{"formula": "CaLaAlO4", "sg": "P21/m, monoclinic", "xc": "ML-r2SCAN+rVV10", "conduction-band effective mass [m0]": 0.9}
{"formula": "interface between a-Lu0.8Ta0.2O1.7 and GaN", "xc": "ML-r2SCAN with hybrid band edges", "remark": "a learned potential made the glass; this method failed a lab check", "conduction-edge offset (Lu0.8Ta0.2O1.7 minus GaN) [eV]": 1.6}
{"formula": "Ti0.61Si0.24Al0.15O1.925 glass", "xc": "ML-r2SCAN", "remark": "a learned potential made the glass", "static dielectric constant ε0": 15}
{"formula": "Ba7SrCaGe12O15(CN2)6N8", "sg": "P1, triclinic", "xc": "ML-PBE0", "static εr": 10}
{"formula": "CaCoN2 (102) surface", "sg": "I-42d, tetragonal", "xc": "ML-r2SCAN+rVV10", "E_vac − EF [eV]": 3.4}
{"formula": "KSrAsTe3", "sg": "P21/c", "case": "(100) surface", "xc": "ML-r2SCAN+rVV10", "ionization potential [eV]": 4.2}
{"formula": "TiS3 monolayer contacted by ZrC(100)", "xc": "ML-r2SCAN+rVV10 with HSE06 band edges", "remark": "this method failed a lab check", "n-type SBH [eV]": 0.2}
{"formula": "SmRh(110)/Pd4S(001) junction", "xc": "ML-r2SCAN+rVV10", "remark": "this method failed a lab check", "work per unit area to separate the interface into two free surfaces [J/m2]": 3.4}